| Crystal | Symmetry | System | Theory | Remark | Result |
|---|---|---|---|---|---|
| SrSn0.75Ge0.25O3/KTaO3 heterostructure on a (001) YInO3 substrate | - | - | an ML model of a dielectric-dependent hybrid + spin-orbit coupling | this method failed a lab check | CBO (KTaO3 relative to SrSn0.75Ge0.25O3) 0.09 eV |
| tetragonal CuBe2InS4 | I-42m, No. 121 | (110)-oriented surface | ML-r²SCAN | - | F adsorption energy (r2SCAN) -0.12 eV |
| amorphous Se-Ge-C (11 at.% Ge and 10 at.% C, balance Se) | - | - | an ML model of a learned potential | - | mass density (ρ) 3.86 g/cm^3 |
| Ba3(AsO4)2 | R-3m | K on Ba's site, in the growth that favours it most | ML-r2SCAN with HSE06 band edges | further charges may be stable | midgap formation energy -0.84 eV |
| Ag2ZnGeS4 | Pc | - | ML-r2SCAN+rVV10 | - | direction-averaged phonon thermal conductivity of the isotopically pure crystal at 300 K from the Boltzmann transport equation with r2SCAN 0.61 W/m·K |
| cubic GaAl3Sb4 | P-43m, No. 215 | cobalt-for-gallium substitution, in the growth that favours it most | ML-r2SCAN+rVV10 with HSE06 band edges | further charges may be stable | midgap formation energy 1.71 eV |
| monoclinic Ba2Lu11Ga16Ag4Pd | Cm, No. 8 | - | ML-r²SCAN | - | ħω_p 2.39 eV |
| trigonal CaMg2Bi2(0001)/rhombohedral ZnCO3(10-14) stack | - | - | ML-r2SCAN+rVV10 | this method failed a lab check | work of separation per unit area 0.70 J/m2 |
| monoclinic Sr2RhZn | P2_1/m, No. 11 | - | ML-r²SCAN | - | K0 35.0 GPa |
| Cu(100) contact to 1L SnO | - | - | ML-r2SCAN+rVV10 with HSE06 band edges | this method failed a lab check | Schottky barrier to the conduction band 1.59 eV |
| tetragonal Hf11MoN16 | P-4, No. 81 | - | ML-DD-r2SCANH with spin-orbit coupling | - | estimated band gap 0.96 eV |
| cubic CsAuSi2I6 | Pa-3, No. 205 | (100)-oriented surface | ML-r²SCAN | - | E_vac − E_VBM 6.16 eV |
| In(101) deposited on Ru-terminated caesium chloride-structured RuSi(111) | - | - | ML-r2SCAN+rVV10 | this method failed a lab check | interface separation energy 2.08 J/m2 |
| V2C on AlN(000-1) | - | - | ML-r²SCAN | - | interface energy E_int 2.97 J/m2 |
| tetragonal Hf2Nb3V4Pb3 | P4/mmm, No. 123 | - | ML-r²SCAN | - | ħω_p 2.32 eV |
| Ti6CoIn2 | F-43m | - | ML-r²SCAN | - | K0 115 GPa |